Machine-learning estimates (not first-principles results).

With ML-r2SCAN+rVV10, we obtain for AgYTe2 (100) [P-42_1m] covered by ZrS2 (0001) [P-3m1], fit 2 (remark: this method failed a lab check) a work of separation of 0.2 J m-2.

Calculations on P-3m1 Mg3Sb2(0001) on P3121 BaZnO2(10-10) with ML-r2SCAN+rVV10 (remark: this method failed a lab check) yield a work of separation of 1.7 J m-2.

Calculations on Tb (0001) [P6_3/mmc] covered by YAg (111) [Pm-3m], fit 4 with ML-r2SCAN+rVV10 (remark: this method failed a lab check) yield a work of separation of 2.2 J m-2.

Calculations on InSb (110) [F-43m] covered by Ti3AlC (111) [Pm-3m] with ML-r2SCAN+rVV10 (remark: this method failed a lab check) yield a work of separation of 2.2 J m-2.

With ML-r2SCAN+rVV10, we obtain for Si (111) [Fd-3m] covered by Mo3Ga (100) [Pm-3n] (remark: this method failed a lab check) a work of separation of 3.6 J m-2.

Calculations on VN (100) [Fm-3m] covered by NaBr (100) [Fm-3m], fit 2 with ML-r2SCAN+rVV10 (remark: this method failed a lab check) yield a work of separation of 0.5 J m-2.

Calculations on K2Te (111) [Fm-3m] covered by WTe2 (001) [Pmn2_1] with ML-r2SCAN+rVV10 (remark: this method failed a lab check) yield a work of separation of 0.2 J m-2.

Calculations on BP (110) [F-43m] covered by SiO2 (100) [P4_12_12] with ML-r2SCAN+rVV10 (remark: this method failed a lab check) yield a work of separation of 2.3 J m-2.

With ML-r2SCAN+rVV10, we obtain for CeO2 (111) [Fm-3m] covered by PtCoO2 (01-12) [R-3m] (remark: this method failed a lab check) a work of separation of 1.6 J m-2.

Calculations on 4H SiC (0001)A covered by HfO2 (001) [P4_2/nmc] with ML-r2SCAN+rVV10 (remark: this method failed a lab check) yield a work of separation of 3.3 J m-2.

Calculations on Ge (111) [Fd-3m] covered by TiAl3 (112) [I4/mmm] with ML-r2SCAN+rVV10 (remark: this method failed a lab check) yield a work of separation of 2.1 J m-2.

With ML-r2SCAN+rVV10, we obtain for NbBO4 (110) [I4_1/amd] covered by Os (0001) [P6_3/mmc] (remark: this method failed a lab check) a work of separation of 1.7 J m-2.